Estimated by a model fitted to DFT

ML-predicted r2SCAN+rVV10 gives a film of α-Ti3SiC2(0001) on CaCu5-type ThIr5(10-10) a work of separation of 5.69 J/m².
ML-predicted r2SCAN+rVV10 predicts that a film of β-BaO2H2(001) on orthorhombic La3TaO7(110) has a work of separation of 1.3 J/m².
ML-predicted r2SCAN+rVV10 predicts that Nb(110) on PbF2(111) (fluorite structure) (remark: this method failed a lab check: a work of adhesion's change between two substrates) has a work of separation of 1.47 J/m².
ML-predicted r2SCAN+rVV10 predicts that Fd-3m YNi2(111) on I4/mcm CoSn2(101) has a work of separation of 2.83 J/m².